Machine-learning estimates, not calculations

When a CaCu5-type ThIr5 (11-21)/hexagonal WB2 (0001) stack is calculated with ML-predicted r2SCAN+rVV10, the work of separation is 5.66 J/m².

When Pnma ZrGe(010) on Pnma YAlO3(001) is calculated with ML-predicted r2SCAN+rVV10 (remark: this method failed a lab check: work of separation), the work of separation is 2.13 J/m².

We ran ML-predicted r2SCAN+rVV10 on P-31c Ti6O(10-10) on P2/c MgWO4(010) (remark: this method failed a lab check: work of separation) and found that its work of separation is 2.5 J/m².

When a hexagonal Tc (10-10)/trigonal Hf2N2S (01-11) stack is calculated with ML-predicted r2SCAN+rVV10 (remark: this method failed a lab check: work of separation), the work of separation is 2.59 J/m².